{"compound": "Zr2Sr5N6", "space_group": "C2/c, #15", "method": "ML-HSE06", "estimated band gap [eV]": 2.35}
{"compound": "interface of SrSnO3 with SrZrxSn1−xO3 (x = 0.5), pseudomorphic on BiScO3(001)", "method": "an ML model of a dielectric-dependent hybrid + spin-orbit coupling", "remark": "this method failed a lab check", "electron barrier from the first layer into the second [eV]": 2.44}
{"compound": "HfZnN2", "space_group": "P3m1, #156", "system": "native Hf interstitial (Hf_i)", "method": "ML-r²SCAN with HSE06 band edges", "remark": "further charges may be stable", "transition level above valence band (0/-1) [eV]": 2.71}
{"compound": "AgTcO4 (001)/Zn3P2 (001)", "method": "ML-r²SCAN+rVV10", "remark": "this method failed a lab check", "work of separation [J/m²]": 0.84}